Machine-learning estimates, not calculations

Q: What does ML-HSE06 give for the N_i-Sn_W complex in 2H-tungsten(IV) selenide (remark: shallow levels aren't counted)?
A: The (0/-) CTL below the CBM is 0.47 eV.